Estimates for ideal, clean interfaces

| Formula | Method | Work of separation [J m⁻²] |
|---|---|---|
| silicon (110) on potassium fluoride (100) | ML-estimated r²SCAN+rVV10 | 0.4 |